Approximate values from a learned model for known or invented materials (not simulated directly).

Ba7Sn3N2 (space group I4/mmm, No. 139) by ML-r2SCAN+rVV10 → E_form -0.74 eV/atom
Mg4Pd2InSn (space group P-6m2, No. 187) by ML-r2SCAN → plasma frequency 5.11 eV
U (space group P6_3/mmc, No. 194), silver dissolved at low concentration by ML-r2SCAN → heat of solution ΔH_sol from the pure element 0.47 eV
Sr2GeSe3F2 (space group P-31c, No. 163) by ML-HSE06 → high-frequency dielectric constant 4.49
Ir (100) contact to single-layer WS2 by ML-r2SCAN+rVV10 with HSE06 band edges (remark: this method failed a lab check) → Schottky barrier Φ_n 0.94 eV
SrLa6Zn2O12 (space group P213), O migration by the interstitial mechanism, charge: -2, path: the easiest by ML-HSE06 on a learned potential's paths → migration energy 1.19 eV
amorphous Hf0.9Ca0.1O1.9 on Si by ML-r2SCAN with hybrid band edges (remark: a learned potential made the glass; this method failed a lab check) → conduction band offset (CBO, Hf0.9Ca0.1O1.9 minus Si) 1.61 eV
Mg5ScAgTeS6 (space group Fddd, No. 70) by ML-r2SCAN+rVV10 → ε_s 19.3